Predictions of a model fitted to DFT for known or invented materials:

rhombohedral H33C22NO14 in R3 by ML-HSE06 -> ε_∞ 2.36
amorphous HfSiO4–Zn3Os interface by ML-r2SCAN (remark: a learned potential made the glass; this method failed a lab check) -> metal gate effective work function 4.04 eV
rhombohedral SrFeNiAs2 in R-3m by ML-r2SCAN -> plasma frequency 2.40 eV
BeZn3InCuTe6 in P21 by ML-r2SCAN+rVV10 -> m_e* 0.233 m_e
cubic CdS (110) covered by cubic RbI (100) by ML-r2SCAN+rVV10 with HSE06 band edges -> VBO (film relative to the substrate) -0.46 eV
Cd (0001)–MoSSe monolayer (Se side down) interface by ML-r2SCAN+rVV10 with HSE06 band edges (remark: this method failed a lab check) -> Schottky barrier height for electrons 0.49 eV
TiN (001) on baddeleyite-structured HfO2 (001) by ML-r2SCAN+rVV10 (remark: this method failed a lab check) -> work of separation (WoS) 1.40 J m-2
orthorhombic FeRe3Ir4Os8 in Pmmm by ML-HSE06 -> estimated E_gap 0.00 eV
trigonal TbRuTeO6 in P312 by ML-r2SCAN -> enthalpy of formation -1.88 eV/atom
trigonal CuCrMg2 in P3m1 by ML-HSE06 -> enthalpy of formation 0.08 eV/atom
monoclinic AcAl3S6 in P21/m by ML-HSE06 -> ε_∞ 5.85
tetragonal HfO2 (001) covered by orthorhombic SrCO3 (101) by ML-r2SCAN+rVV10 with HSE06 band edges -> VBO (film relative to the substrate) 0.58 eV
melt-quenched amorphous silicon-tellurium-selenium-sulfur (14 at.% Si, 52 at.% Te, 15 at.% Se and 19 at.% S) by ML-r2SCAN+D3 (remark: a learned potential made the glass) -> estimated E_g (without band tails) 1.23 eV
orthorhombic Ba3O2Te in Immm, point defect C_{O} by ML-HSE06 (remark: further charges may be stable) -> (−/0) CTL above the VBM 2.02 eV
Mn4PSe7 in P-3m1 by ML-rev-vdW-DF2 -> enthalpy of formation -0.34 eV/atom
monoclinic Ge2BiO6 in C2/c by ML-r2SCAN+U and HSE06 -> total (electronic + ionic) dielectric constant 12.1
monoclinic Y11Mg2Si10 in C2/m by ML-r2SCAN -> bulk modulus 81 GPa
orthorhombic CsKSnO3 in Cmcm by ML-r2SCAN -> enthalpy of formation -1.75 eV/atom
Sb2OS2 in P-1, Al on S's site by ML-DD-RSH-CAM (remark: further charges may be stable) -> (−/0) CTL above the VBM 1.46 eV
CuPCN in R3m, N and P on each other's sites, charge: 0 by ML-r2SCAN -> defect formation energy E_form of a closely spaced antisite pair 3.65 eV
Ag (111) on Ti-terminated Ti3SiC2 (0001) by ML-r2SCAN+rVV10 (remark: this method failed a lab check) -> work of separation (WoS) 3.26 J m-2
rhombohedral CaNiCo3O8 in R-3m, temp. 300 K by ML-r2SCAN+U -> lattice thermal conductivity without isotope scattering 17.7 W/(m K)
orthorhombic Mg3(AlO3)2 in Pnnm, (110) surface by an ML model of the study of adsorption in HSE06 (starting from r2SCAN's structures) -> ΔE_ads(H2O) at the HSE06 level -1.11 eV
Ag2Al2TeSe3 in C2, N on Te's site by ML-r2SCAN+rVV10 with HSE06 band edges (remark: further charges may be stable) -> (−/0) CTL above the VBM 0.12 eV
orthorhombic TaGaB2P in Cmcm by ML-r2SCAN -> bulk modulus 155 GPa
melt-quenched amorphous Si-Mg-Ti-O (cation ratio Si:Mg:Ti = 60:22:18) by ML-r2SCAN (remark: a learned potential made the glass) -> E_form -2.95 eV/atom
PbGd8O13 in R-3m, (10-11) surface, from the bulk band edges by ML-r2SCAN -> E_vac − E_VBM 4.95 eV
Nd2NiO4 in Cmce, neutral O vacancy, O-rich by ML-r2SCAN+U -> formation energy E_f 5.20 eV
rhombohedral AcSn3 in R-3m, (01-15) surface by ML-r2SCAN -> workfunction 3.60 eV
monoclinic CaBi2O4 in C2/m, vanadium dopant on a Bi site, in the growth limit that most favours this defect by ML-r2SCAN with HSE06 band edges (remark: further charges may be stable) -> formation energy (E_F = E_g/2) 1.00 eV
Ti with Tc in solid solution (500 K) by ML-r2SCAN -> Gibbs free energy of grain boundary segregation -0.44 eV
cubic BaO (100) covered by hexagonal WSe2 (0001), lattice match 2 by ML-r2SCAN+rVV10 with HSE06 band edges -> VBO (film relative to the substrate) -0.23 eV